{"compound": "monolayer TiS3 on TaC(100)", "method": "ML-r2SCAN+rVV10 with HSE06 band edges", "remark": "this method failed a lab check", "Schottky barrier to the conduction band [eV]": 0.1}
{"compound": "BiOI monolayer in contact with ZrSiTe", "method": "ML-r2SCAN+rVV10 with HSE06 band edges", "remark": "this method failed a lab check", "Schottky barrier to the conduction band [eV]": 0.1}